ML-r2SCAN+rVV10 with HSE06 band edges gives the Cu(100)–monolayer PtS$_2$ interface (remark: this method failed a lab check) a Schottky barrier Φ$_n$ of 1.03 eV.
ML-r2SCAN+rVV10 with HSE06 band edges gives the NiAl(110)–monolayer arsenene interface (remark: this method failed a lab check) a Schottky barrier Φ$_n$ of 0.66 eV.